Values estimated by a neural network for materials that may not exist

ML-DD-r2SCANH with spin-orbit coupling gives Cs2Ge4O7 [No. 107] an estimated band gap of 5.9 eV.
ML-HSE06 hybrid DFT predicts that AgCd2InSe4 [No. 121] has an estimated band gap of 1.2 eV.
ML-HSE06 with spin-orbit coupling predicts that K4Cd2Ag4AsP13 [P2/c] has an estimated band gap of 1.5 eV.
ML-HSE06 hybrid DFT gives Sr2VN3 [C2/c] an estimated band gap of 2.5 eV.
ML-HSE06 hybrid DFT gives CuCd(CN2)2 [Pbcn] an estimated band gap of 2.9 eV.
ML-HSE06 hybrid DFT gives ErAs [No. 225] (remark: 4f levels left out) an estimated band gap of 0.0 eV.
ML-HSE06+D3 gives SnHOBr [No. 166] an estimated band gap of 2.9 eV.
ML-HSE06 hybrid DFT predicts that K2Rb3Lu5Si5O20 [No. 2] has an estimated band gap of 6.2 eV.
ML-HSE06 hybrid DFT gives LaAgAu [No. 187] an estimated band gap of 0.0 eV.
ML-HSE06 hybrid DFT gives Mg3CdO4 [No. 221] an estimated band gap of 2.6 eV.
ML-HSE06 hybrid DFT gives LuCdAsSe [No. 62] an estimated band gap of 1.5 eV.
ML-HSE06 hybrid DFT predicts that Na3HgBi3O4F8 [No. 160] has an estimated band gap of 2.0 eV.
ML-HSE06 hybrid DFT gives V4NiSnO4F8 [No. 2] an estimated band gap of 2.0 eV.
ML-HSE06 hybrid DFT predicts that MnTeS [No. 216] has an estimated band gap of 0.0 eV.
ML-G0W0 with spin-orbit coupling gives LiSr2ReO6 [Fm-3m] an estimated band gap of 3.6 eV.
ML-HSE06 hybrid DFT gives Si10H16C5N2O [No. 15] an estimated band gap of 5.0 eV.